Predictions of a model fitted to DFT

Within ML-r²SCAN, Hf₄ScN₃ (P6₃/mmc) is found to have a stiffness matrix element C13 of 105 GPa.
Within ML-r²SCAN+U, AuNiV₅O₁₆ (Pm) is found to have a stiffness matrix element C13 of 28 GPa.